Estimates, from a fitted model

For each compound: ML-estimated average volume per atom [Å³]; ML-estimated bulk modulus K [GPa]
Cs₀.₆₁Ca₀.₃₉Ta₄Cu₃O₁₂ is 12.2 174
P₅H₉O₃N₃ is 12.0 13.0
Sr₂MgH₂Se₄O₁₂ is 14.0 43.3
Au7Nd2Si3 (P6/mmm) is 18.8 119
Ti₅Eu₃La₆Ge₁₅ is 22 77
TbGd₃B₄O₁₂ is 11.4 154
La2Te3O9 (Pnma) is 15.7 55
Rb₆VNO₄ is 23 29.7
Au0.9Pd0.1 is 16.7 172
NdHV₂O₇·3H₂O is 10.6 46.1
LiP₄Au₂ is 18.4 63
H2C10I4NO2F3 is 17.1 9.7
SnP2H4O9 (P-1) is 10.5 36.6
Sb₄N₂O₁₃ (P1̄) is 13.5 47.0
TiZnGaSe₄ is 24 40.7
Cr₂InClO₄ (C2/m) is 12.9 110
ZnTaLiO₄ is 11.1 121
Co₄PrB₄ (P4₂/n) is 10.7 201
C₇H₁₀I₂Nb₂OGe is 14.2 12.9
HgC5PCs3I2O2 is 28 14.1
Ir₆Sr₄O₁₉ is 13.6 117
Cd₃Li₀.₂H₇.₈C₄S₂N₆O₁₀ is 11.3 26.4
CuYbB₅O₁₀ is 9.1 170
InPtTb₃S₇ (P6₃) is 21 75
AsCuGd is 19.6 84
Cs₂PbH₆O₆ is 13.3 26.7
Ga₂NaOF₅ is 11.7 75
N₂H₈BeCl₄ (Pnma) is 12.5 16.4
In₁₀Sr₂S₁₇ is 23 60
Fe₂H₉C₃P₃O₇ is 10.5 28.4
NiKI₃ is 34 16.0
ScZrF6 is 17.0 56